1. monoclinic FeSc3Rb4Te8 (10-1) in C2: ML-r2SCAN+rVV10 ionization energy 4.33 eV
2. Tb6Se2S4O3 in C2/m, As on S's site: ML-HSE06 (remark: further charges may be stable; 4f levels left out) E(1+/0) - E_VBM 0.85 eV
3. cubic LuLiFr2I6 (100) in Fm-3m, from the bulk band edges: ML-r2SCAN+rVV10 ionization energy 5.62 eV
4. SrZnGa2S5 in P21, (10-1) surface: ML-r²SCAN ionization energy 5.84 eV
5. NaBa2ReN4 in P21/m, N vacancy, in the growth that favours it most: ML-r2SCAN with HSE06 band edges (remark: further charges may be stable) formation energy ΔE_f with the Fermi level at the center of the bandgap 0.00 eV
6. monoclinic C10H8F6N8O in Cc: ML-r2SCAN+rVV10 estimated band gap 4.04 eV
7. hexagonal ScU3Sb5 in P6_3/mcm: ML-r2SCAN, quasi-harmonic to first order average linear CTE at 300 K (r2SCAN) 13.1 10⁻⁶/K
8. monoclinic FMgAsS3 in Cc, F and Mg on each other's sites, charge: 0: ML-r²SCAN formation energy of a pair of neighbouring anti-site defects 3.47 eV